# Learned estimates of DFT results

Calculations on amorphous Sr77P23 oxide with ML-r2SCAN (remark: a learned potential made the glass) yield a low-frequency dielectric constant of 12. With ML-r2SCAN, we obtain for melt-quenched amorphous Al0.81W0.19O1.78 (remark: a learned potential made the glass) a low-frequency dielectric constant of 9. With ML-r2SCAN, we obtain for amorphous Sn39Zn27Si28Ga6 oxide (remark: a learned potential made the glass) a low-frequency dielectric constant of 11. Calculations on amorphous Sn43Zn30In27 oxide with ML-r2SCAN (remark: a learned potential made the glass) yield a low-frequency dielectric constant of 15.